# Output of a DFT surrogate for materials that may not exist (not simulated directly)

Calculations on the InAs/In0.25Al0.75As0.125Sb0.875 interface grown on GaAs(001) with ML-HSE06 + SOC (remark: this method failed a lab check) yield a valence band offset ΔE_v (positive if lower in the second layer) of -0.49 eV.

With ML-HSE06 + SOC, we obtain for the InxGa1−xAs (x = 0.9375)/CdS interface grown on InP(110) (remark: this method failed a lab check) a valence band offset ΔE_v (positive if lower in the second layer) of 1.55 eV.

With ML-HSE06 + SOC, we obtain for the In0.25Al0.4375Ga0.3125N/Mg0.25Cd0.25Zn0.5O interface grown on ZnO(0001) (remark: this method failed a lab check) a valence band offset ΔE_v (positive if lower in the second layer) of 0.03 eV.

Calculations on the GaSb/GaAs1−xSbx (x = 0.4375) interface grown on InP(001) with ML-HSE06 + SOC (remark: this method failed a lab check) yield a valence band offset ΔE_v (positive if lower in the second layer) of 0.48 eV.

Calculations on the ZnS1−xTex (x = 0.9375)/CdS0.25Se0.625Te0.125 interface grown on InP(001) with ML-HSE06 + SOC (remark: this method failed a lab check) yield a valence band offset ΔE_v (positive if lower in the second layer) of 0.69 eV.

With ML-HSE06 + SOC, we obtain for the In0.3125Al0.5625Ga0.125Sb/GaSb interface grown on In0.5Al0.5As(001) (remark: this method failed a lab check) a valence band offset ΔE_v (positive if lower in the second layer) of -0.14 eV.

Calculations on the Al0.8125Ga0.1875As0.875Sb0.125/In0.25Al0.3125Ga0.4375Sb interface grown on InP(110) with ML-HSE06 + SOC (remark: this method failed a lab check) yield a valence band offset ΔE_v (positive if lower in the second layer) of -1.04 eV.

Calculations on the GaAs1−xSbx (x = 0.4375)/GaAs1−xSbx (x = 0.375) interface grown on In0.25Al0.75As(001) with ML-HSE06 + SOC (remark: this method failed a lab check) yield a valence band offset ΔE_v (positive if lower in the second layer) of 0.04 eV.

With ML-HSE06 + SOC, we obtain for In0.625Ga0.375As/Al0.75Ga0.25As0.5625Sb0.4375 on InP(001) (remark: this method failed a lab check) a valence band offset ΔE_v (positive if lower in the second layer) of 0.00 eV.

Calculations on the InxGa1−xAs (x = 0.25)/Si1−xGex (x = 0.34375) interface grown on GaAs(110) with ML-HSE06 + SOC (remark: this method failed a lab check) yield a valence band offset ΔE_v (positive if lower in the second layer) of 0.00 eV.

Calculations on the Si1−xGex (x = 0.53125)/Si interface grown on Ge(110) with ML-HSE06 + SOC (remark: this method failed a lab check) yield a valence band offset ΔE_v (positive if lower in the second layer) of 0.28 eV.

With ML-HSE06 + SOC, we obtain for the ZnxCd1−xSe (x = 0.3125)/Al0.3125Ga0.6875As0.375Sb0.625 interface grown on ZnTe(001) (remark: this method failed a lab check) a valence band offset ΔE_v (positive if lower in the second layer) of -1.18 eV.

With ML-HSE06 + SOC, we obtain for the InxGa1−xSb (x = 0.3125)/CdSe interface grown on InAs(001) (remark: this method failed a lab check) a valence band offset ΔE_v (positive if lower in the second layer) of 1.54 eV.

With ML-HSE06 + SOC, we obtain for the InxGa1−xAs (x = 0.0625)/Al0.5Ga0.5As0.6875P0.3125 interface grown on GaAs(001) (remark: this method failed a lab check) a valence band offset ΔE_v (positive if lower in the second layer) of 0.42 eV.

Calculations on the AlxGa1−xSb (x = 0.4375)/GaAs1−xSbx (x = 0.125) interface grown on InP(001) with ML-HSE06 + SOC (remark: this method failed a lab check) yield a valence band offset ΔE_v (positive if lower in the second layer) of 0.40 eV.

With ML-HSE06 + SOC, we obtain for the AlxGa1−xAs (x = 0.3125)/In0.375Al0.125Ga0.5As0.5625P0.4375 interface grown on GaAs(110) (remark: this method failed a lab check) a valence band offset ΔE_v (positive if lower in the second layer) of -0.01 eV.

Calculations on In0.8125Ga0.1875As/In0.5Ga0.5As on In0.1875Al0.0625Ga0.75As(001) with ML-HSE06 + SOC (remark: this method failed a lab check) yield a valence band offset ΔE_v (positive if lower in the second layer) of 0.11 eV.

With ML-HSE06 + SOC, we obtain for the In0.6875Ga0.3125As0.3125P0.6875/Al0.1875Ga0.8125As0.0625P0.9375 interface grown on GaAs0.5P0.5(001) (remark: this method failed a lab check) a valence band offset ΔE_v (positive if lower in the second layer) of 0.43 eV.

With ML-HSE06 + SOC, we obtain for Si0.46875Ge0.53125/Si on In0.25Al0.75As(001) (remark: this method failed a lab check) a valence band offset ΔE_v (positive if lower in the second layer) of 0.27 eV.

Calculations on MgTe/Hg0.375Cd0.625S0.3125Te0.6875 on CdTe(110) with ML-HSE06 + SOC (remark: this method failed a lab check) yield a valence band offset ΔE_v (positive if lower in the second layer) of -0.69 eV.

With ML-HSE06 + SOC, we obtain for the InxAl1−xAs (x = 0.1875)/In0.25Al0.75As0.3125P0.6875 interface grown on InP(001) (remark: this method failed a lab check) a valence band offset ΔE_v (positive if lower in the second layer) of 0.12 eV.

Calculations on the AlxGa1−xAs (x = 0.75)/InN interface grown on InP(001) with ML-HSE06 + SOC (remark: this method failed a lab check) yield a valence band offset ΔE_v (positive if lower in the second layer) of -0.10 eV.

Calculations on the GaSb/In0.375Ga0.625As0.5Sb0.5 interface grown on In0.4375Al0.5625Sb(001) with ML-HSE06 + SOC (remark: this method failed a lab check) yield a valence band offset ΔE_v (positive if lower in the second layer) of 0.13 eV.

Calculations on the InxGa1−xAs (x = 0.125)/Ge interface grown on GaAs(001) with ML-HSE06 + SOC (remark: this method failed a lab check) yield a valence band offset ΔE_v (positive if lower in the second layer) of -0.50 eV.

Calculations on the Si1−xGex (x = 0.875)/Sn interface grown on Si0.75Ge0.25(001) with ML-HSE06 + SOC (remark: this method failed a lab check) yield a valence band offset ΔE_v (positive if lower in the second layer) of -0.21 eV.

Calculations on In0.375Ga0.625As0.3125P0.6875/In0.3125Al0.6875As on Si0.25Ge0.75(001) with ML-HSE06 + SOC (remark: this method failed a lab check) yield a valence band offset ΔE_v (positive if lower in the second layer) of -0.04 eV.

Calculations on the InP1−xSbx (x = 0.1875)/In0.5Al0.125Ga0.375As interface grown on Zn0.125Cd0.875Te(001) with ML-HSE06 + SOC (remark: this method failed a lab check) yield a valence band offset ΔE_v (positive if lower in the second layer) of -0.09 eV.

Calculations on the InxAl1−xN (x = 0.1875)/GaN interface grown on In0.0625Al0.9375N(0001) with ML-HSE06 + SOC (remark: this method failed a lab check) yield a valence band offset ΔE_v (positive if lower in the second layer) of -0.31 eV.

With ML-HSE06 + SOC, we obtain for the InP/In0.125Ga0.875As0.5625P0.4375 interface grown on Zn0.625Cd0.375Se(001) (remark: this method failed a lab check) a valence band offset ΔE_v (positive if lower in the second layer) of -0.37 eV.

With ML-HSE06 + SOC, we obtain for the CdS/In0.3125Al0.6875As0.5Sb0.5 interface grown on GaSb(001) (remark: this method failed a lab check) a valence band offset ΔE_v (positive if lower in the second layer) of -1.37 eV.

With ML-HSE06 + SOC, we obtain for GaP/MgS on GaAs(110) (remark: this method failed a lab check) a valence band offset ΔE_v (positive if lower in the second layer) of 2.27 eV.

Calculations on the InxAl1−xAs (x = 0.375)/Cd0.125Mg0.875Se0.9375Te0.0625 interface grown on GaAs(001) with ML-HSE06 + SOC (remark: this method failed a lab check) yield a valence band offset ΔE_v (positive if lower in the second layer) of 1.15 eV.